Machine-learning estimates, not calculations

- I-42d ZnSnAs2(100) on P-4m2 AlGaAs2(100) [zincblende (110)]: surrogate r²SCAN+rVV10 work of separation 1.12 J m-2
- YGe3(001) [Cmcm]/W(111) [Pm-3n] stack: surrogate r²SCAN+rVV10 work of separation 4.09 J m-2
- Mo2B(001) [I4/mcm]/Gd3BiO3(100) [C2/m] stack: surrogate r²SCAN+rVV10 (remark: this method failed a lab check: work of separation) work of separation 2.74 J m-2
- Ge(100) [Fd-3m]/MnO2(100) [P42/mnm] stack: surrogate r²SCAN+rVV10 work of separation 1.75 J m-2
- CoSi2(111) [Fm-3m]/InF3(0001) [R-3c] stack: surrogate r²SCAN+rVV10 (remark: this method failed a lab check: work of separation) work of separation 0.76 J m-2
- TaNi3(001) [Pmmn]/LaNbO4(110) [C2/c] stack: surrogate r²SCAN+rVV10 (remark: this method failed a lab check: work of separation) work of separation 1.17 J m-2
- Pt2Si3(0001) [P63/mmc]/Li2Te(111) [Fm-3m] stack: surrogate r²SCAN+rVV10 (remark: this method failed a lab check: work of separation) work of separation 0.87 J m-2
- YH2(111) [Fm-3m]/AgCd2GaS4(110) [Pmn21] stack: surrogate r²SCAN+rVV10 (remark: this method failed a lab check: work of separation) work of separation 1.22 J m-2
- Ir3Si4(100) [Pnma]/PtGe2(010) [Pnnm] stack: surrogate r²SCAN+rVV10 work of separation 3.01 J m-2
- YB2(10−11)–V(110) interface: surrogate r²SCAN+rVV10 (remark: this method has passed no lab check, and failed one on pairs that react) work of separation 3.74 J m-2
- TiSb2(110) [I4/mcm]/BeSiN2(100) [Pna21] stack: surrogate r²SCAN+rVV10 (remark: this method failed a lab check: work of separation) work of separation 1.85 J m-2
- RuO2(101) [P42/mnm]/SrAgP(10-12) [P63/mmc] stack: surrogate r²SCAN+rVV10 (remark: this method failed a lab check: work of separation) work of separation 1.69 J m-2
- NbIr(101) [P4/mmm]/RbAlF4(111) [P4/mbm] stack: surrogate r²SCAN+rVV10 (remark: this method failed a lab check: work of separation) work of separation 0.69 J m-2
- Cr3Si(100) [Pm-3n]/AgTaF6(001) [P42/mcm] stack: surrogate r²SCAN+rVV10 (remark: this method failed a lab check: work of separation) work of separation 1.52 J m-2
- I4/mcm Zr2Si(101) on Cmcm TiSi2(001): surrogate r²SCAN+rVV10 work of separation 3.03 J m-2
- P4/mmm NbRu(101) on Cmc21 MoP2(010): surrogate r²SCAN+rVV10 work of separation 3.09 J m-2
- RbLaO2(0001) [R-3m]/Cs2HgO2(110) [I4/mmm] stack: surrogate r²SCAN+rVV10 work of separation 0.26 J m-2
- Pbcn V2C(110) on Cmc21 BaMgF4(010): surrogate r²SCAN+rVV10 (remark: this method failed a lab check: work of separation) work of separation 1.19 J m-2
- AlPO4(10−12)–Au(111) interface: surrogate r²SCAN+rVV10 (remark: this method failed a lab check: a work of adhesion's change between two substrates) work of separation 0.33 J m-2
- Al-ended V2AlC(0001)–Mo(110) interface: surrogate r²SCAN+rVV10 (remark: this method has passed no lab check, and failed one on pairs that react) work of separation 4.54 J m-2
- CrSb(10-10) [P63/mmc]/InSe(0001) [R3m] stack: surrogate r²SCAN+rVV10 (remark: this method failed a lab check: work of separation) work of separation 0.1 J m-2
- NdMg2(100) [Fd-3m]/TbAs(100) [Fm-3m] stack: surrogate r²SCAN+rVV10 work of separation 1.92 J m-2
- P-3m1 Co2AlSi2(0001) on P43212 Cu2S(102): surrogate r²SCAN+rVV10 (remark: this method failed a lab check: work of separation) work of separation 1.81 J m-2
- Pm-3m TiTc(110) on Pnma Sb2S3(101): surrogate r²SCAN+rVV10 (remark: this method failed a lab check: work of separation) work of separation 2.8 J m-2